Surrogate-model predictions

When a W5Si3 (100)/In (001) stack is calculated with ML-predicted r2SCAN+rVV10, the work of separation is 2.01 J/m².
We ran ML-predicted r2SCAN+rVV10 on P63mc MoN(10-10) on I-42d CuInS2(110) (remark: this method failed a lab check: work of separation) and found that its work of separation is 1.82 J/m².
We ran ML-predicted r2SCAN+rVV10 on a Pd3Te2 (010)/TiIr3 (100) stack and found that its work of separation is 3.54 J/m².
When a FeCo (110)/tetragonal GeO2 (110) stack is calculated with ML-predicted r2SCAN+rVV10 (remark: this method failed a lab check: work of separation), the work of separation is 1.52 J/m².
When a PdCu3 (100)/HfS3 (001) stack is calculated with ML-predicted r2SCAN+rVV10 (remark: this method failed a lab check: work of separation), the work of separation is 1.45 J/m².
When a CaZn2P2 (10-11)/BaZnOS (010) stack is calculated with ML-predicted r2SCAN+rVV10, the work of separation is 0.49 J/m².
We ran ML-predicted r2SCAN+rVV10 on Pm-3m ZrRh3(110) on C2/m Pt3Si(11-1) and found that its work of separation is 4.01 J/m².
We ran ML-predicted r2SCAN+rVV10 on R-3m Sb(0001) on Cmcm CsCuO(010) (remark: this method failed a lab check: work of separation) and found that its work of separation is 0.33 J/m².
We ran ML-predicted r2SCAN+rVV10 on a W2C (010)/Mo3B2 (100) stack and found that its work of separation is 5 J/m².
We ran ML-predicted r2SCAN+rVV10 on P63/mmc Ta2GaC(0001) on Fm-3m TbTe(100) and found that its work of separation is 2.19 J/m².
When a TbTe (100)/Co2B (110) stack is calculated with ML-predicted r2SCAN+rVV10, the work of separation is 2.48 J/m².
When a monoclinic MoO2 (100)/InBi (102) stack is calculated with ML-predicted r2SCAN+rVV10, the work of separation is 0.71 J/m².
We ran ML-predicted r2SCAN+rVV10 on Cmcm TiSi2(010) on Pnma PtGe(001) and found that its work of separation is 2.68 J/m².
When a ThN (100)/PbClF (001) stack is calculated with ML-predicted r2SCAN+rVV10 (remark: this method failed a lab check: work of separation), the work of separation is 0.95 J/m².
When an AgAlTe2 (110)/IrF3 (10-14) stack is calculated with ML-predicted r2SCAN+rVV10, the work of separation is 2.08 J/m².
When I4/mmm Sr4P2O(001) on Fm-3m NaF(100) is calculated with ML-predicted r2SCAN+rVV10, the work of separation is 0.5 J/m².
We ran ML-predicted r2SCAN+rVV10 on a Mg2Ge (110)/TiNb3O6 (10-11) stack and found that its work of separation is 1.15 J/m².
We ran ML-predicted r2SCAN+rVV10 on a PtSi (011)/GdNbO4 (010) stack (remark: this method failed a lab check: work of separation) and found that its work of separation is 1.07 J/m².
When Pm-3m TmIn3(110) on Pnnm PtO2(110) is calculated with ML-predicted r2SCAN+rVV10 (remark: this method failed a lab check: work of separation), the work of separation is 3.9 J/m².
When P6/mmm ThNi2(10-10) on Pm-3m NbIr3(100) is calculated with ML-predicted r2SCAN+rVV10, the work of separation is 5.73 J/m².
When a VNi3 (001)/Cr2AlC (0001) stack is calculated with ML-predicted r2SCAN+rVV10, the work of separation is 6.08 J/m².
When a Cu3Au (100)/Mg2NF (001) stack is calculated with ML-predicted r2SCAN+rVV10 (remark: this method failed a lab check: work of separation), the work of separation is 1.45 J/m².
We ran ML-predicted r2SCAN+rVV10 on a Li2ZrF6 (10-10)/TeO3 (10-11) stack and found that its work of separation is 0.74 J/m².
When Pbam Ru5Si3(110) on F-43m ScPtSb(110) is calculated with ML-predicted r2SCAN+rVV10 (remark: this method failed a lab check: work of separation), the work of separation is 2.78 J/m².
We ran ML-predicted r2SCAN+rVV10 on a Cu2HgSiTe4 (001)/Ba2In2O5 (100) stack and found that its work of separation is 2.04 J/m².
We ran ML-predicted r2SCAN+rVV10 on a Bi (01-12)/MgWO4 (010) stack (remark: this method failed a lab check: work of separation) and found that its work of separation is 0.29 J/m².
We ran ML-predicted r2SCAN+rVV10 on a BaMoO3 (100)/AgLaOS (001) stack (remark: this method failed a lab check: work of separation) and found that its work of separation is 1.31 J/m².
When Ir (001) on top of ZnTiO3 (0001) is calculated with ML-predicted r2SCAN+rVV10 (remark: this method failed a lab check: a work of adhesion's change between two substrates), the work of separation is 1.32 J/m².
When a Cu3Al (001)/Ca2SnO4 (111) stack is calculated with ML-predicted r2SCAN+rVV10 (remark: this method failed a lab check: work of separation), the work of separation is 1.77 J/m².
When P-6m2 WN(10-10) on Pnma Mg2SiO4(100) is calculated with ML-predicted r2SCAN+rVV10 (remark: this method failed a lab check: work of separation), the work of separation is 0.89 J/m².
When a CoAl (110)/AlAs (110) stack is calculated with ML-predicted r2SCAN+rVV10 (remark: this method failed a lab check: work of separation), the work of separation is 2 J/m².
When I-42d ZnSnSb2(101) on I41/amd TbVO4(100) is calculated with ML-predicted r2SCAN+rVV10, the work of separation is 0.6 J/m².